Machine-learning estimates, not calculations

{"formula": "polar orthorhombic hafnium oxide", "sg": "Pca2₁", "case": "defect pair of C on the O site and vanadium in an interstitial position", "xc": "surrogate HSE06", "pair binding energy (C_{O}[+4] + vanadiumᵢ[+2] → (C_{O}-vanadiumᵢ)[+6], > 0 is attractive) [eV]": -0.71}